Estimates for ideal, clean interfaces

a film of YGa2 (10-11) (P6/mmm) on HfGeTe4 (010) (Cmc21) was studied in surrogate r2SCAN+rVV10 (remark: this method failed a lab check: work of separation), where its work of separation equals 0.9 J/m². Fd-3m ScNi2(100) on R-3m HgIn(11-20) was studied in surrogate r2SCAN+rVV10, where its work of separation equals 2.6 J/m². Within surrogate r2SCAN+rVV10, a film of Y2Ge2O7 (001) (P43212) on Sr4P2O (001) (I4/mmm) is found to have a work of separation of 1.3 J/m². Within surrogate r2SCAN+rVV10, a film of NiSb (0001) (P63/mmc) on Nb (111) (Im-3m) is found to have a work of separation of 3.7 J/m². a film of Cu (100) (Fm-3m) on WSe2 (0001) (P63/mmc) was studied in surrogate r2SCAN+rVV10 (remark: this method failed a lab check: work of separation), where its work of separation equals 0.9 J/m². a film of Ag (111) (Fm-3m) on PbBr2 (100) (Pnma) was studied in surrogate r2SCAN+rVV10 (remark: this method failed a lab check: work of separation), where its work of separation equals 0.3 J/m². Ca (001) in contact with polar orthorhombic hafnia-type HfO2 (100) was studied in surrogate r2SCAN+rVV10 (remark: this method failed a lab check: a work of adhesion's change between two substrates), where its work of separation equals 1.5 J/m². Within surrogate r2SCAN+rVV10, Pnma NiGe(001) on P6/mmm ZrB2(0001) is found to have a work of separation of 3.8 J/m². Within surrogate r2SCAN+rVV10, P63/mmc Zn(0001) on F-43m BeTe(111)B (remark: this method failed a lab check: work of separation) is found to have a work of separation of 0.6 J/m². a film of HfSiO4 (110) (I41/amd) on MoTe2 (0001) (P63/mmc) was studied in surrogate r2SCAN+rVV10, where its work of separation equals 0.3 J/m². a film of Sb2S3 (100) (Pnma) on AlInP2 (112) (P-4m2) [zincblende (110)] was studied in surrogate r2SCAN+rVV10, where its work of separation equals 0.4 J/m². Within surrogate r2SCAN+rVV10, Ce (001) in contact with corundum-type In2O3 (11−20) (remark: this method failed a lab check: a work of adhesion's change between two substrates) is found to have a work of separation of 3.8 J/m². Within surrogate r2SCAN+rVV10, Pm-3m CoGa(110) on P-6m2 MoP(10-10) is found to have a work of separation of 2.7 J/m². Within surrogate r2SCAN+rVV10, a film of CdSnAs2 (101) (I-42d) on TiO2 (110) (P42/mnm) is found to have a work of separation of 0.4 J/m². a film of Ga2O3 (10-11) (R-3c) on AlF3 (01-12) (R-3c) was studied in surrogate r2SCAN+rVV10, where its work of separation equals 1 J/m². P4/nmm BaHCl(001) on Fm-3m PbF2(111) was studied in surrogate r2SCAN+rVV10, where its work of separation equals 0.4 J/m². Within surrogate r2SCAN+rVV10, P63/mmc Zr(0001) on Pnma LaBO3(011) (remark: this method failed a lab check: work of separation) is found to have a work of separation of 1.5 J/m². R-3m Bi2Te3(0001) on I41/a CaWO4(001) was studied in surrogate r2SCAN+rVV10, where its work of separation equals 0.3 J/m². Within surrogate r2SCAN+rVV10, P4/mbm YB4(100) on P-3m1 PtTe2(0001) is found to have a work of separation of 1.5 J/m². Within surrogate r2SCAN+rVV10, a film of SrNb4O6 (001) (P4/mmm) on V3Ge (100) (Pm-3n) is found to have a work of separation of 2 J/m². a film of LaPd3 (100) (Pm-3m) on Co (0001) (P63/mmc) was studied in surrogate r2SCAN+rVV10, where its work of separation equals 3.1 J/m². a film of YPd3 (100) (Pm-3m) on MoP (0001) (P-6m2) was studied in surrogate r2SCAN+rVV10, where its work of separation equals 4.2 J/m². a film of TbTe (100) (Fm-3m) on CoGa3 (001) (P42/mnm) was studied in surrogate r2SCAN+rVV10, where its work of separation equals 1.6 J/m². a film of Tb (0001) (P63/mmc) on Ti2AlN (0001) (P63/mmc) was studied in surrogate r2SCAN+rVV10, where its work of separation equals 3.1 J/m².